Estimates, from a fitted model

The ML-estimated zero-frequency dielectric constant of CaSn0.9Ti0.1O3 is roughly 14.